These calculated values have been blurred a little, so none is exact.

In the case of the interface of Si0.5Ge0.5 on Si(110) (remark: the alloy is an ordered stand-in), the conduction band offset (Si0.5Ge0.5 less Si) from approximate r²SCAN is 0.0 eV.
For the binding energy (positive if they attract) (C_O(+6) + Ta_Hf(+1) → C_O–Ta_Hf(+7)) of C_O–Ta_Hf in HfO2 (No. 29) (remark: C_O–Ta_Hf(+7) may not be converged; the host may rearrange around C_O(+6); C_O(+6) may not be converged), approximate HSE06 yields -1.76 eV.
The electron barrier from the lower sheet into the upper for GeH on antimonene, according to approximate r2SCAN+rVV10 with HSE06 band edges, is about 0.14 eV.
If approximate r²SCAN is used for Ge migration by the interstitial mechanism in MgO (Fm-3m, rock-salt, charge +2), the resulting migration barrier (in all three dimensions) is 1.5 eV.
Property: upper bound on the migration barrier (within the (0 1 0) plane); system: B migration by the interstitial mechanism in HfO2 (Pca21, polar orthorhombic, charge +3); approximate r²SCAN value: 1.48 eV.
The approximate r2SCAN+rVV10 with HSE06 band edges result for the valence offset (film less substrate) of cubic Si (110)/B3 AlSb (110) is -0.07 eV.
The approximate r2SCAN (VASP, relaxed, k points: 3) number for the shift of the electron barrier of substitutional C on Ge site 5 of plane 2, with 3 Ge and 1 Si nearest neighbors, in wide sample 9 of an amorphous Ti0.50(Si,Ge)0.50 contact to Si0.5Ge0.5 is about 0.02 eV.
The approximate r2SCAN (VASP, unrelaxed, spin orbit: False) value of the shift of the electron barrier for the In-for-Si substitution at plane 1, site 1 (4-fold coordinated by Si) in wide sample 7 of the a-Ti0.50Si0.50-on-Si contact is 0.06 eV.
For the electron barrier from the first layer into the second of the interface of InP0.375As0.625 with InP, coherently strained to (110)-oriented InP, approximate HSE06+SOC yields 0.2 eV.
In this work, the segregation energy (from the interior of GaN) for Fe in place of Al or Ga at the interface of Al0.25Ga0.75N on GaN(0001) (2.85×10¹⁴ per cm²) at the approximate r²SCAN level is 0.0 eV.
As for the Ag (001)/rutile-structured ZnF2 (110) interface (remark: this method failed a lab check: a work of adhesion's change between two substrates), the work of separation with approximate r2SCAN+rVV10 comes out at 0.4 J/m².
The approximate r2SCAN with HSE06 band edges data give the electron barrier for Zr2Ni on α-Ga2O3(0001) (remark: this method failed its lab check) as -0.07 eV.
For the electron barrier from the first layer into the second of the interface of Al0.625In0.375P with MgSe0.3125S0.6875, coherently strained to (110)-oriented Ge (remark: this method failed a lab check: barrier for electrons), approximate HSE06+SOC yields about 0.33 eV.
Density functional theory with approximate HSE06+SOC puts the electron barrier from the first layer into the second for the interface of Cd0.375Hg0.625Se with Hg0.1875Zn0.8125S0.0625Te0.9375, coherently strained to (001)-oriented Zn0.1875Cd0.8125Se at about 1.2 eV.
Within approximate dielectric-dependent hybrid+SOC, the hole barrier from the first layer into the second for β-AlIn0.25Ga0.75O3/β-Al1.25In0.5Ga0.25O3 on β-Al1.25In0.5Ga0.25O3(001) (remark: this method failed a lab check: barrier for holes) comes to about -0.06 eV.
The approximate r2SCAN+rVV10 with HSE06 band edges number for the valence offset (film less substrate) of orthorhombic KCuO2 (010)/high-temperature hexagonal BaAl2O4 (0001) is -1.37 eV.
